Estimates, from a fitted model

Columns: ML-estimated formation enthalpy [eV/atom]; ML-estimated atomic volume [Å³/atom]; ML-estimated highest phonon frequency [cm⁻¹]; ML-estimated bulk modulus K [GPa]
NiPb3 (space group Pm-3m, no. 221) 0.02, 23.9, 140, 56
Na2.5Gd0.67Nb0.33Cl6 -2.1, 25.1, 320, 21.9
FeSCl -0.8, 19.43, 450, 29.7
LaCu4Si -0.32, 15.95, 310, 104
Na9P5O17 -2.6, 12.56, 1200, 46.9
GdTi2CoO7 -3.0, 11.00, 790, 180
ErH3 -0.62, 9.24, 1500, 90
La2Mn7 -0.07, 18.51, 250, 66
MnTeSe5 -0.23, 26.3, 240, 21.7
Na2SrGeO4 -2.4, 14.10, 760, 69
ScSbO4 -2.7, 11.54, 800, 201
K6Rb9B3N8 -0.43, 23.8, 1400, 26.6
Na3PdO3 -1.3, 13.60, 630, 50.0
Mn3Cl2 (space group R-3m, no. 166) -0.8, 18.75, 320, 37.0
HfAg3F7 (space group Cm, no. 8) -2.4, 14.24, 550, 54
CoP0.15V1.85O6 -2.1, 11.79, 990, 69
Fe0.86Mn0.14Pt -0.27, 13.94, 250, 208
Ca7TiSO12 -3.2, 13.62, 930, 94
SnIF5 -2.0, 18.48, 640, 17.0
SrHo2S4 -2.4, 24.0, 320, 69
CsS2 -0.9, 34.1, 540, 12.2
Al0.2Pd0.8 (space group Fm-3m, no. 225) -0.54, 14.49, 270, 178
Cu3InO3 (space group P212121, no. 19) -1.0, 12.72, 630, 108
Cs2KInCl6 -2.0, 31.9, 310, 18.3
NaMnWO7 -1.7, 13.97, 1000, 39.5
PdI3Cl11 -0.37, 29.6, 390, 10.3
ReN -0.07, 10.28, 500, 336
K3WN3 -0.54, 20.1, 970, 38.3
K2In2PdS5 -0.9, 24.7, 350, 31.5
BeOsSe3 -0.51, 18.45, 510, 79
ErScO3 -3.9, 12.17, 660, 177
CsSi8 -0.07, 20.5, 500, 79